Machine-learning estimates, not calculations

* MgI2 (01-11)/cubic CdS (110) junction: surrogate r2SCAN+rVV10 W_sep 0.31 J m⁻²
* TmIn3 (100)/hexagonal MoTe2 (0001) junction: surrogate r2SCAN+rVV10 (remark: this method failed a lab check: work of separation) W_sep 0.83 J m⁻²
* Ir3Si (101)/MgPd (110) junction: surrogate r2SCAN+rVV10 W_sep 3.56 J m⁻²
* Cmcm VB(010) on I4/mmm Sr4As2O(001): surrogate r2SCAN+rVV10 (remark: this method failed a lab check: work of separation) W_sep 1.35 J m⁻²